# Surrogate-model predictions for materials that may not exist (not first-principles results)

a platinum(001)/B-ended ditantalum boride (001) stack was studied in ML-r2SCAN+rVV10 (remark: this method failed a lab check), where its work of separation (WoS) equals 5.37 J/m2.
triclinic PbSiTeO₆ (space group P1) was studied in ML-HSE06, on the structure from r2SCANh, where its HSE06 electronic dielectric constant equals 3.76.
monolayer BiOCl on TaN(110) was studied in ML-r2SCAN+rVV10 with HSE06 band edges (remark: this method failed a lab check), where its n-type barrier height equals -0.07 eV.
Within ML-DFT-r2SCAN, monoclinic Zr₃Cd₂O₈ (space group C2/m) is found to have a shear modulus of 36.2 GPa.
Within ML-r2SCAN and r2SCAN+rVV10, hexagonal ZrLiKSe₃ (space group P-6m2) is found to have a high-frequency dielectric constant of 6.86.
Within ML-r2SCAN+rVV10 with HSE06 band edges, Rh(001) on LaOBr(001) (matlockite structure) is found to have an n-type barrier height of 1.69 eV.
the Cu₃Au(111)/1L-ZrSe₂ junction was studied in ML-r2SCAN+rVV10, where its energy per unit area to separate the interface into unrelaxed slabs equals 0.89 J/m2.
CrNiTe4 (space group Pmma) was studied in ML-DFT-r2SCAN, where its shear modulus equals 17.1 GPa.
the cubic holmium hexaboride (1 0 0) surface (space group Pm-3m) was studied in ML-DFT-r2SCAN, where its surface energy equals 2.14 J/m2.
A missing Sn atom (v_Sn) in monoclinic Sn₃B₄O₉ (space group P2₁/c) was studied in ML-DD-RSH-CAM (remark: further charges may be stable), where its (+/0) CTL above the VBM equals 0.93 eV.
Within ML-DFT-r2SCAN, rhombohedral SrSF₆ (space group R-3m) is found to have a mh* of 2.56 m0.
Within ML-DFT-r2SCAN, the (210) surface of TiRh2Cu (space group P42/mmc) is found to have a workfunction of 4.43 eV.
Within ML-DFT-r2SCAN, rhombohedral Sc₂Dy₄Ba₃O₁₂ (space group R-3) is found to have a high-frequency dielectric constant of 4.09.
rhombohedral BeSr₃O₄ (space group R-3c) was studied in ML-DFT-r2SCAN, where its predicted band gap equals 3.91 eV.
Within ML-r2SCAN+rVV10, a-Se₀.₃₉Ge₀.₃₁Si₀.₃ (remark: a learned potential made the glass) is found to have an E-modulus of 44.6 GPa.
Within ML-HSE06 with spin-orbit coupling where it matters, over all directions, monoclinic ScLaSrSiO₆ (space group C2) (carriers: electrons) is found to have an effective mass of electrons of 1.55 m0.
Within ML-r2SCAN with hybrid band edges, an amorphous Sc₀.₈La₀.₂O₁.₅ gate dielectric on gallium nitride (remark: a learned potential made the glass; this method failed a lab check) is found to have a conduction band offset (barrier for electrons) of 1.73 eV.
Within ML-r2SCAN+rVV10, a-Ge₀.₆₁Zn₀.₂₆Al₀.₁₃O₁.₆₈ (remark: a learned potential made the glass) is found to have an E-modulus of 74 GPa.
Within ML-r2SCAN+rVV10, the tetragonal indium(I) bromide (0 0 1) surface (space group P4/nmm) is found to have a surface energy of 0.19 J/m2.
Antisite Mo on the Li sublattice (Mo_Li) in triclinic Mo₆LiCs₃Se₈ (space group P-1) was studied in ML-DFT-HSE06 (remark: further charges may be stable), where its acceptor ionization energy (0/−) equals 1.46 eV.
Vanadium at an interstitial site in hexagonal strontium titanate (space group P6₃/mmc) was studied in an ML model of the study of a defect (r2SCAN, against HSE06's band edges, with one trapped carrier's self-interaction removed) (remark: further charges may be stable), where its defect formation energy at mid-gap under the most favorable growth conditions equals -1.29 eV.
Within ML-DFT-r2SCAN, tetragonal Co₂ScP₂ (space group I4/mmm) is found to have a heat of formation of -0.98 eV per atom.
Within ML-DD-RSH-CAM, Li on Sr's site in SrAl2Sb2O7 (space group R32) (remark: further charges may be stable) is found to have an acceptor ionization energy (0/−) of 1.67 eV.
Within ML-DFT-r2SCAN, silicon dissolved at low concentration in niobium is found to have an impurity solution energy relative to its pure element of -1.10 eV.